Output of a DFT surrogate for materials that may not exist

Formula  Space group  System  Functional  Result
Al$_2$As$_4$Ba$_2$Sr  C2/m, monoclinic  at 300 K  ML-r²SCAN+rVV10  k$_L$ (no isotope scattering) 2.64 W m-1 K-1
Fr2CdSiTe4  C2/c  temperature: 300  ML-r²SCAN+rVV10  isotropic average of the lattice thermal conductivity tensor at 300 K without isotopic disorder (phonon Boltzmann equation, r2SCAN meta-GGA) 0.240 W m-1 K-1